ML estimates for real and hypothetical materials

crystal & symmetry & functional & Δn(589 nm) \\
\hline
Sr2TeS5 & Cmcm & ML-r2SCAN shifted to the HSE06 gap & 1.1 \\
silver bismuth tungstate & C2/m, monoclinic & an ML model of an independent-particle absorption spectrum (r2SCAN, shifted to HSE06's gap) & 0.11 \\
barium dititanate & Cmcm, orthorhombic & ML-r2SCAN shifted to the HSE06 gap & 0.08 \\
Cs$_3$Pb$_2$PaTe$_6$ & C2/m, monoclinic & ML-r2SCAN+rVV10 shifted to the HSE06 gap & 0.5 \\
Zr$_2$PtPdBi$_2$ & Cc, monoclinic & ML-r2SCAN shifted to the HSE06 gap & 0.20 \\
C$_6$H$_{22}$N$_2$O$_6$P$_2$ & C2/m, monoclinic & ML-r2SCAN+rVV10 shifted to the HSE06 gap & 0.023 \\
FeNiSnF$_7$ & P$\bar{1}$, triclinic & ML-r2SCAN+U shifted to the HSE06 gap & 0.06 \\
C9H14TiN3O5 & P-1 & ML-r2SCAN+rVV10 shifted to the HSE06 gap & 0.3 \\